Machine-learning estimates, not calculations

* ferroelectric orthorhombic hafnium dioxide, Ta atom occupying a Hf lattice site paired with a Mo atom occupying a Hf lattice site: estimated HSE pair binding energy for Mo_Hf′′′ + Ta_Hf′ ⇌ (Mo_Hf-Ta_Hf)′′′′ (isolated defects minus complex) 0.23 eV
* α-aluminium oxide [R-3c], Nb atom occupying an Al lattice site paired with a La atom occupying an Al lattice site: ML-HSE pair binding energy for La_Al× + Nb_Al′ ⇌ (La_Al-Nb_Al)′ (isolated defects minus complex) 0.54 eV
* wurtzite gallium mononitride [P63mc], S atom occupying a N lattice site paired with a Cu atom occupying a Ga lattice site: surrogate HSE pair binding energy for Cu_Ga′′ + S_N• ⇌ (Cu_Ga-S_N)′ (isolated defects minus complex) 1.6 eV
* wurtzite aluminium nitride [P63mc], Mn atom occupying an Al lattice site paired with a C atom occupying a N lattice site: ML-estimated HSE pair binding energy for C_N′ + Mn_Al× ⇌ (C_N-Mn_Al)′ (isolated defects minus complex) 0.71 eV